# Surrogate-model predictions (not calculations)

We ran ML-DFT-r2SCAN on largely disordered LaW/HfSiO₄, with 7 O/nm² at the interface (remark: a learned potential made the glass; this method failed a lab check) and found that its WF_eff is 3.48 eV. We ran ML-DFT-r2SCAN on IrNb/HfSiO₄, with 2 O/nm² at the interface (remark: a learned potential made the glass; this method failed a lab check) and found that its WF_eff is 4.55 eV. We ran ML-DFT-r2SCAN on Hf₃Mg/HfO₂ (remark: a learned potential made the glass; this method failed a lab check) and found that its WF_eff is 3.37 eV. We ran ML-DFT-r2SCAN on PtTa on amorphous HfO2 with 4.5 O/nm² between them (remark: a learned potential made the glass; this method failed a lab check) and found that its WF_eff is 4.48 eV. When TaZr/HfSiO₄ is calculated with ML-DFT-r2SCAN (remark: a learned potential made the glass; this method failed a lab check), the WF_eff is 3.96 eV. We ran ML-DFT-r2SCAN on YMg/ZrO₂ (remark: a learned potential made the glass; this method failed a lab check) and found that its WF_eff is 3.56 eV. When In3Ti on amorphous HfO2 is calculated with ML-DFT-r2SCAN (remark: a learned potential made the glass; this method failed a lab check), the WF_eff is 3.87 eV. We ran ML-DFT-r2SCAN on crystalline MoVN₂/Al₂O₃, with 7 O/nm² at the interface (remark: a learned potential made the glass; this method failed a lab check) and found that its WF_eff is 6.08 eV. When crystalline Hf₃TiC₄/ZrO₂, with 2 O/nm² at the interface is calculated with ML-DFT-r2SCAN (remark: a learned potential made the glass; this method failed a lab check), the WF_eff is 3.49 eV. When largely disordered Ca₃Al/HfSiO₄ is calculated with ML-DFT-r2SCAN (remark: a learned potential made the glass; this method failed a lab check), the WF_eff is 3.58 eV. We ran ML-DFT-r2SCAN on crystalline Rh₃Ru/ZrO₂, with 7 O/nm² at the interface (remark: a learned potential made the glass; this method failed a lab check) and found that its WF_eff is 5.80 eV. We ran ML-DFT-r2SCAN on crystalline Ru₃Ti/HfSiO₄, with 2 O/nm² at the interface (remark: a learned potential made the glass; this method failed a lab check) and found that its WF_eff is 4.64 eV. When SiSn/HfO₂ is calculated with ML-DFT-r2SCAN (remark: a learned potential made the glass; this method failed a lab check), the WF_eff is 3.94 eV. We ran ML-DFT-r2SCAN on Ti₃Ta/HfO₂ (remark: a learned potential made the glass; this method failed a lab check) and found that its WF_eff is 3.60 eV. We ran ML-DFT-r2SCAN on crystalline AuTc/HfO₂ (remark: a learned potential made the glass; this method failed a lab check) and found that its WF_eff is 4.60 eV. We ran ML-DFT-r2SCAN on largely disordered AuCr/ZrO₂, with 2 O/nm² at the interface (remark: a learned potential made the glass; this method failed a lab check) and found that its WF_eff is 4.50 eV. We ran ML-DFT-r2SCAN on Ta₃Sn/SiO₂ (remark: a learned potential made the glass; this method failed a lab check) and found that its WF_eff is 4.36 eV. When crystalline IrW/HfO₂ is calculated with ML-DFT-r2SCAN (remark: a learned potential made the glass; this method failed a lab check), the WF_eff is 4.45 eV. We ran ML-DFT-r2SCAN on crystalline Ti₃Ir/SiO₂ (remark: a learned potential made the glass; this method failed a lab check) and found that its WF_eff is 3.83 eV. We ran ML-DFT-r2SCAN on largely disordered PtTi/HfO₂ (remark: a learned potential made the glass; this method failed a lab check) and found that its WF_eff is 3.86 eV. We ran ML-DFT-r2SCAN on crystalline W₃CdC₄/ZrO₂, with 4.5 O/nm² at the interface (remark: a learned potential made the glass; this method failed a lab check) and found that its WF_eff is 4.20 eV. When largely disordered Zr₃Si/HfO₂, with 2 O/nm² at the interface is calculated with ML-DFT-r2SCAN (remark: a learned potential made the glass; this method failed a lab check), the WF_eff is 3.60 eV. We ran ML-DFT-r2SCAN on Sn₃Ca/ZrO₂, with 7 O/nm² at the interface (remark: a learned potential made the glass; this method failed a lab check) and found that its WF_eff is 4.30 eV. When crystalline TaVN₂/ZrO₂ is calculated with ML-DFT-r2SCAN (remark: a learned potential made the glass; this method failed a lab check), the WF_eff is 3.65 eV. We ran ML-DFT-r2SCAN on MgTi on amorphous HfO2 with 2 O/nm² between them (remark: a learned potential made the glass; this method failed a lab check) and found that its WF_eff is 3.43 eV. We ran ML-DFT-r2SCAN on BaNb/ZrO₂, with 2 O/nm² at the interface (remark: a learned potential made the glass; this method failed a lab check) and found that its WF_eff is 3.45 eV. When crystalline Mo₃ZrN₄/ZrO₂, with 7 O/nm² at the interface is calculated with ML-DFT-r2SCAN (remark: a learned potential made the glass; this method failed a lab check), the WF_eff is 4.80 eV. We ran ML-DFT-r2SCAN on Nb3Pt on amorphous HfO2 (remark: a learned potential made the glass; this method failed a lab check) and found that its WF_eff is 3.82 eV. We ran ML-DFT-r2SCAN on Cu₃Al/ZrO₂ (remark: a learned potential made the glass; this method failed a lab check) and found that its WF_eff is 3.96 eV. We ran ML-DFT-r2SCAN on Sr₃Ru/HfO₂ (remark: a learned potential made the glass; this method failed a lab check) and found that its WF_eff is 3.23 eV. We ran ML-DFT-r2SCAN on crystalline AgZr on amorphous HfO2 (remark: a learned potential made the glass; this method failed a lab check) and found that its WF_eff is 3.57 eV. We ran ML-DFT-r2SCAN on Si₃Mo/HfO₂, with 7 O/nm² at the interface (remark: a learned potential made the glass; this method failed a lab check) and found that its WF_eff is 3.90 eV.